Machine-learning estimates, not calculations

Calculations on B on Ga's site next to Zn on Ga's site in β-Ga2O3 in C2/m with ML-predicted HSE06 yield a pair binding energy for n-type limit, E_F = E_c (isolated defects minus complex) of 0.17 eV. With ML-HSE06, we obtain for the complex formed by a P-for-Cu substitution and interstitial Be in cuprous oxide (Cu2O) in Pn-3m a pair binding energy for neutral pair from neutral constituents (isolated defects minus complex) of -0.87 eV. Calculations on interstitial F next to interstitial Fe in ceria (CeO2) in Fm-3m with surrogate HSE06 yield a pair binding energy for F(i)′ + Fe(i)•• → (F(i)–Fe(i))• (isolated defects minus complex) of 0.73 eV. With ML-predicted HSE06, we obtain for the complex formed by a Se-for-Te substitution and interstitial H in zinc-blende cadmium telluride a pair binding energy for Se(Te)× + H(i)• → (Se(Te)–H(i))• (isolated defects minus complex) of 0.38 eV. With ML-predicted HSE06, we obtain for the complex formed by an Al-for-B substitution and a Sn-for-B substitution in zinc-blende boron arsenide a pair binding energy for neutral pair from neutral constituents (isolated defects minus complex) of -0.13 eV. With ML-estimated HSE06, we obtain for the complex formed by a Si-for-Al substitution and interstitial C in alpha-alumina a pair binding energy for Si(Al)• + C(i)′ → (Si(Al)–C(i))× (isolated defects minus complex) of 1.13 eV. With ML-HSE06, we obtain for the complex formed by an Au-for-Si substitution and interstitial O in 4H-silicon carbide in P63mc a pair binding energy for Au(Si)′′′ + O(i)× → (Au(Si)–O(i))′′′ (isolated defects minus complex) of 0.49 eV. Calculations on the complex formed by a Cu-for-Hf substitution and a S-for-O substitution in monoclinic hafnium oxide with ML-HSE06 yield a pair binding energy for Cu(Hf)′ + S(O)× → (Cu(Hf)–S(O))′ (isolated defects minus complex) of 2.82 eV. Calculations on the complex formed by substitutional Ga and substitutional Ti in diamond-cubic germanium in Fd-3m with ML-estimated HSE06 yield a pair binding energy for neutral pair from neutral constituents (isolated defects minus complex) of -0.02 eV. Calculations on the complex formed by a Sc-for-Ti substitution and an Y-for-Sr substitution in antiferrodistortive strontium titanate with surrogate HSE06 yield a pair binding energy for Sc(Ti)′ + Y(Sr)• → (Sc(Ti)–Y(Sr))× (isolated defects minus complex) of -0.12 eV. Calculations on the complex formed by a Mn-for-Zr substitution and a Sb-for-Hf substitution in HZO (HfZrO4) in Pc (chemically ordered alloy) with ML-estimated HSE06 yield a pair binding energy for Mn(Zr)′′ + Sb(Hf)• → (Mn(Zr)–Sb(Hf))′ (isolated defects minus complex) of 0.52 eV. With estimated HSE06, we obtain for Hf on Si's site next to Li on Si's site in α-quartz SiO2 in P3221 a pair binding energy for Hf(Si)× + Li(Si)′′ → (Hf(Si)–Li(Si))′′ (isolated defects minus complex) of 0.77 eV. With ML-predicted HSE06, we obtain for the complex formed by a C-for-O substitution and a Si-for-Zn substitution in wurtzite zinc oxide in P63mc a pair binding energy for C(O)′ + Si(Zn)•• + e⁻ → (C(O)–Si(Zn))× (isolated defects minus complex) of 1.73 eV. With ML-HSE06, we obtain for the complex formed by a Ti-for-Y substitution and interstitial H in cubic yttrium oxide in Ia-3 a pair binding energy for Ti(Y)• + H(i)′ → (Ti(Y)–H(i))× (isolated defects minus complex) of 0.76 eV. Calculations on Al on Ca's site next to interstitial N in CaF2 in Fm-3m with estimated HSE06 yield a pair binding energy for Al(Ca)′ + N(i)′ → (Al(Ca)–N(i))′′ (isolated defects minus complex) of 0.6 eV. With estimated HSE06, we obtain for the complex formed by a S-for-N substitution and interstitial Al in wurtzite aluminum nitride in P63mc a pair binding energy for S(N)• + Al(i)× → (S(N)–Al(i))• (isolated defects minus complex) of 0.47 eV. With ML-HSE06, we obtain for the complex formed by a Na-for-In substitution and a Si-for-In substitution in ZB indium phosphide a pair binding energy for Na(In)′′ + Si(In)• → (Na(In)–Si(In))′ (isolated defects minus complex) of 0.72 eV. With ML-estimated HSE06, we obtain for the complex formed by a Ti-for-Zn substitution and a vacant Zn site in IGZO (InGaZnO4) in P2/m (chemically ordered alloy) a pair binding energy for neutral pair from neutral constituents (isolated defects minus complex) of 5.44 eV. With ML-estimated HSE06, we obtain for Si on N's site next to interstitial H in wurtzite GaN in P63mc a pair binding energy for Si(N)••• + H(i)• → (Si(N)–H(i))•••• (isolated defects minus complex) of 0.02 eV. Calculations on La on W's site next to interstitial O in 2H-WSe2 in P63/mmc with ML-HSE06 yield a pair binding energy for La(W)• + O(i)× → (La(W)–O(i))• (isolated defects minus complex) of 0.91 eV. With estimated HSE06, we obtain for P on B's site next to interstitial K in BN in F-43m a pair binding energy for neutral pair from neutral constituents (isolated defects minus complex) of 1.16 eV. Calculations on the complex formed by a La-for-Zr substitution and interstitial Ni in zircon-type ZrSiO4 with ML-HSE06 yield a pair binding energy for La(Zr)′ + Ni(i)••• → (La(Zr)–Ni(i))•• (isolated defects minus complex) of 1.51 eV. Calculations on the complex formed by substitutional Au and substitutional Be in diamond cubic silicon with ML-HSE06 yield a pair binding energy for neutral pair from neutral constituents (isolated defects minus complex) of 1.84 eV. Calculations on Sr on Zr's site next to interstitial N in monoclinic ZrO2 in P21/c with ML-estimated HSE06 yield a pair binding energy for Sr(Zr)′′ + N(i)′ → (Sr(Zr)–N(i))′′′ (isolated defects minus complex) of 0.04 eV. With ML-HSE06, we obtain for the complex formed by a C-for-Ga substitution and a Mg-for-Ga substitution in ZB gallium arsenide a pair binding energy for C(Ga)• + Mg(Ga)′ → (C(Ga)–Mg(Ga))× (isolated defects minus complex) of 0.52 eV.